Surrogate-model predictions

A nearest-neighbor Be_{Ga}–Fe_{i} pair in IGZO [P2/m] (an ordered alloy) was studied in ML-HSE06, where its pair binding energy (isolated defects minus complex) for (Be_{Ga}–Fe_{i})⁺³ from Be_{Ga}⁰ + Fe_{i}⁺³ equals 1.9 eV.